Machine-learning estimates, not calculations

Formula  Method  Work of interfacial separation [J m⁻²]
Pm-3m CuAu3(100) on Pm-3m LuMg(100)  ML-estimated r2SCAN+rVV10  4.17
Ibam Ti6Ge5(110) on Fm-3m Ir(111)  ML-estimated r2SCAN+rVV10  5.29